Surrogate-model predictions

cubic gallium monoarsenide, substitutional Sc on the Ga site paired with substitutional Al on the Ga site (Sc_Ga–Al_Ga)
functional: ML-estimated hybrid DFT (HSE06)
pairing energy (neutral pair from neutral constituents, positive means attraction): -0.01 eV

monoclinic gallium sesquioxide, substitutional Sc on the Ga site paired with substitutional Ba on the Ga site (Sc_Ga–Ba_Ga)
functional: ML-hybrid DFT (HSE06)
pairing energy (neutral pair from neutral constituents, positive means attraction): 0.18 eV

4H-carborundum, substitutional Zn on the Si site paired with substitutional As on the Si site (Zn_Si–As_Si)
functional: ML-predicted hybrid DFT (HSE06)
pairing energy (neutral pair from neutral constituents, positive means attraction): 3.24 eV

zincblende gallium(III) antimonide, substitutional Sc on the Ga site paired with substitutional Be on the Ga site (Sc_Ga–Be_Ga)
functional: ML-hybrid DFT (HSE06)
pairing energy (Fermi level in the middle of the gap, positive means attraction): 0.04 eV

rutile tin(IV) oxide, substitutional Zn on the Sn site paired with substitutional S on the O site (Zn_Sn–S_O)
functional: surrogate hybrid DFT (HSE06)
remark: shallow levels aren't counted
charge-state transition level (6+/5+) referenced to the VBM: 0.43 eV

m-hafnium(IV) oxide, Cu interstitial paired with substitutional Nb on the Hf site (Cu_i–Nb_Hf)
functional: ML-estimated hybrid DFT (HSE06)
remark: shallow levels aren't counted
charge-state transition level (3+/2+) referenced to the VBM: 2.08 eV

zincblende Si0.5Ge0.5 in F-43m, K interstitial paired with substitutional P on the Si site (K_i–P_Si), ordered alloy structure
functional: ML-predicted hybrid DFT (HSE06)
pairing energy (P_Si[+] + K_i[+] + 2 e⁻ -> (P_Si–K_i)[0], positive means attraction): 0.17 eV

α-Al2O3 in R-3c, Ge on Al's site next to Mo on Al's site
functional: ML-hybrid DFT (HSE06)
remark: shallow levels aren't counted
charge-state transition level (+/−) under the CBM: 2.68 eV

cubic indium monophosphide in F-43m, substitutional Si on the In site paired with substitutional Al on the In site (Si_In–Al_In)
functional: ML-estimated hybrid DFT (HSE06)
pairing energy (Fermi level in the middle of the gap, positive means attraction): -0.06 eV

InGaZnO4 (indium gallium zinc oxide) in P2/m, Zn monovacancy paired with an In monovacancy (V_Zn–V_In), ordered alloy structure
functional: ML-estimated hybrid DFT (HSE06)
pairing energy (V_In[0] + V_Zn[0] -> (V_In–V_Zn)[0], positive means attraction): 1.17 eV

w-aluminium nitride, Cl interstitial paired with substitutional Nb on the Al site (Cl_i–Nb_Al)
functional: ML-predicted hybrid DFT (HSE06)
remark: shallow levels aren't counted
charge-state transition level (+/0) referenced to the VBM: 3.34 eV

ordered Hf0.5Zr0.5O2 in Pc, Be interstitial paired with substitutional Zn on the Zr site (Be_i–Zn_Zr), ordered alloy structure
functional: estimated hybrid DFT (HSE06)
remark: shallow levels aren't counted
charge-state transition level (2−/4−) referenced to the VBM: 5.51 eV

cubic gallium monophosphide, substitutional Li on the Ga site paired with substitutional In on the Ga site (Li_Ga–In_Ga)
functional: estimated hybrid DFT (HSE06)
remark: shallow levels aren't counted
charge-state transition level (0/−) referenced to the VBM: 0.15 eV

α-quartz silicon(IV) oxide in P3221, substitutional Y on the Si site paired with substitutional Na on the Si site (Y_Si–Na_Si)
functional: estimated hybrid DFT (HSE06)
pairing energy (Na_Si[0] + Y_Si[0] -> (Na_Si–Y_Si)[0], positive means attraction): 2.78 eV

diamond cubic elemental silicon, substitutional Be atom paired with a substitutional As atom (Be_Si–As_Si)
functional: ML-predicted hybrid DFT (HSE06)
pairing energy (neutral pair from neutral constituents, positive means attraction): 2.27 eV

rutile titanium(IV) oxide, diffusion of interstitial Ta, 2+ charge state
functional: estimated DFT (r2SCAN)
migration barrier: 1.87 eV

wurtzite gallium mononitride, interstitial N paired with substitutional W on the Ga site (N_i–W_Ga)
functional: estimated hybrid DFT (HSE06)
pairing energy (W_Ga[+] + N_i[+] -> (W_Ga–N_i)[2+], positive means attraction): 1.5 eV

rutile GeO2 in P42/mnm, Al on Ge's site next to interstitial Cl
functional: ML-predicted hybrid DFT (HSE06)
pairing energy (Al_Ge[0] + Cl_i[+] -> (Al_Ge–Cl_i)[+], positive means attraction): 1.24 eV

zincblende boron nitride, diffusion of interstitial Pt, neutral charge state
functional: estimated hybrid DFT (HSE06)
migration barrier: 1.6 eV

cubic diamond (carbon), substitutional N atom paired with a substitutional Cl atom (N_C–Cl_C)
functional: surrogate hybrid DFT (HSE06)
remark: shallow levels aren't counted
charge-state transition level (2+/+) referenced to the VBM: 1.88 eV

ZrSiO4 in I41/amd, Zn on Zr's site next to interstitial Zr
functional: ML-predicted hybrid DFT (HSE06)
pairing energy (neutral pair from neutral constituents, positive means attraction): 11.14 eV

bixbyite diindium trioxide, Cr interstitial paired with substitutional Si on the O site (Cr_i–Si_O)
functional: surrogate hybrid DFT (HSE06)
remark: shallow levels aren't counted
charge-state transition level (8+/6+) referenced to the VBM: 0.83 eV

orthorhombic nickel monosilicide, W–vacancy pair moving on the Ni sublattice
functional: estimated DFT (r2SCAN)
migration barrier: 2.47 eV

B4 zinc monoxide, N interstitial paired with substitutional Ge on the Zn site (N_i–Ge_Zn)
functional: ML-estimated hybrid DFT (HSE06)
pairing energy (Ge_Zn[2+] + N_i[0] -> (Ge_Zn–N_i)[2+], positive means attraction): 0.26 eV

tetragonal zirconium(IV) oxide, diffusion of interstitial Mn, 3+ charge state
functional: ML-hybrid DFT (HSE06)
migration barrier: 2.12 eV

diamond-cubic germanium, Cu interstitial paired with a substitutional Sn atom (Cu_i–Sn_Ge)
functional: surrogate hybrid DFT (HSE06)
pairing energy (Fermi level at the conduction band minimum, positive means attraction): 0 eV